Predictions of a model fitted to DFT for known or invented materials (not simulated directly).

We ran ML-r²SCAN on CrAl₆Ti₂₇Hf₂ (P4̄3m) and found that its ΘD is 416 K.
We ran ML-r²SCAN+rVV10 on TbAs(100) on top of NaScO₂(101̄4) and found that its interface dipole is 1.49 eV.